Pt₉Sn₃N₁₆ in P3̄m1 / ML-r²SCAN / transverse contraction ratio: 0.30
CdMnTeO6 in P312 / ML-r2SCAN+U / transverse contraction ratio: 0.31